Estimated by a model fitted to DFT

crystal  method  remark  result
hexagonal Ti(0001) with an α-Ta(111) overlayer  estimated r2SCAN+rVV10  -  work of separation per unit area 4.88 J/m²
Ti(0001) on a Si3N4(10−10) (α-silicon nitride type) substrate  estimated r2SCAN+rVV10  this method failed its lab check  interface separation energy 3.93 J/m²
hexagonal TaS2(0001) with a cubic Laves phase YNi2(110) overlayer  estimated r2SCAN+rVV10  -  work of separation per unit area 2.63 J/m²
AlB2-type YbSi2(10-11) with an AlB2-type YSi2(10-11) overlayer  estimated r2SCAN+rVV10  -  work of separation per unit area 1.71 J/m²
Ce(001) on an Al2O3(0001) (corundum type) substrate  estimated r2SCAN+rVV10  this method failed a lab check: a work of adhesion's change between two substrates  interface separation energy 1.87 J/m²
orthorhombic Cr3C2(100) with an α-Ta(110) overlayer  estimated r2SCAN+rVV10  -  work of separation per unit area 5.18 J/m²
orthorhombic LaCrO3(100) with a cubic Cu3TaSe4(110) overlayer  estimated r2SCAN+rVV10  -  work of separation per unit area 0.95 J/m²
F-43m BAs(110) on P-3m1 MgBr2(0001)  estimated r2SCAN+rVV10  -  work of separation per unit area 0.23 J/m²
P6222 NbGe2(10-10) on P6/mmm LaGa2(10-11)  estimated r2SCAN+rVV10  -  work of separation per unit area 2.2 J/m²
P63/mmc Nd(0001) on P63/mmc BN(0001)  estimated r2SCAN+rVV10  this method failed a lab check: work of separation  work of separation per unit area 0.39 J/m²
cubic Si(110) with a cubic LaZn(100) overlayer  estimated r2SCAN+rVV10  this method failed a lab check: work of separation  work of separation per unit area 2.93 J/m²
Pd(001) on a W5Si3-type W5Si3(101) substrate  estimated r2SCAN+rVV10  this method has passed no lab check, and failed one on pairs that react  interface separation energy 4.48 J/m²
I4/mmm VNi3(001) on Pnma GeS(001)  estimated r2SCAN+rVV10  this method failed a lab check: work of separation  work of separation per unit area 2.27 J/m²
I4/mcm W2B(001) on F-43m GaAs(100)  estimated r2SCAN+rVV10  this method failed a lab check: work of separation  work of separation per unit area 3.5 J/m²
monoclinic Te2O5(001) with a monoclinic TaSb2(001) overlayer  estimated r2SCAN+rVV10  this method failed a lab check: work of separation  work of separation per unit area 2.56 J/m²
orthorhombic HfSi2(021) with a fcc Au(100) overlayer  estimated r2SCAN+rVV10  -  work of separation per unit area 2.71 J/m²
β-BaCu4S3(010) with a tetragonal MoO2(100) overlayer  estimated r2SCAN+rVV10  this method failed a lab check: work of separation  work of separation per unit area 0.79 J/m²
cubic TiC(100) with a hexagonal TiB2(0001) overlayer  estimated r2SCAN+rVV10  -  work of separation per unit area 4.76 J/m²
Y(0001) on a Sr-terminated orthorhombic perovskite-type SrHfO3(101) substrate  estimated r2SCAN+rVV10  this method failed a lab check: a work of adhesion's change between two substrates  interface separation energy 1.4 J/m²
Ca(001) on a lithiophosphate-type Li3PO4(010) substrate  estimated r2SCAN+rVV10  this method failed a lab check: a work of adhesion's change between two substrates  interface separation energy 0.56 J/m²
rhombohedral Sb2Te3(0001) with a hexagonal Ru7B3(0001) overlayer  estimated r2SCAN+rVV10  this method failed a lab check: work of separation  work of separation per unit area 2.72 J/m²
hexagonal YB2(11-20) with a hexagonal Cd(10-10) overlayer  estimated r2SCAN+rVV10  -  work of separation per unit area 1.97 J/m²
Pm-3m NbIr3(100) on Fd-3m YRh2(110)  estimated r2SCAN+rVV10  -  work of separation per unit area 4.47 J/m²
TaN(10-10) [P-6m2] with a cubic TbHg(100) overlayer  estimated r2SCAN+rVV10  -  work of separation per unit area 2.94 J/m²